Estimates, from a fitted model

Columns: ML-estimated linear thermal expansion coefficient [×10⁻⁶ K⁻¹]; ML-estimated enthalpy of formation from the elements [eV/atom]
Be3Al2Ge6O18 | 0.8, -2.46
Ir0.89Cr0.11O2 | 4.8, -0.98
CrFeNiRu | 12, 0.00
Pd0.97Cu0.03 | 12, -0.02
TeSiS4 | 17, -0.38
MgBi2O4 | 11, -1.73
RhGe2 | 13, -0.41
V6Si2B | 9, -0.60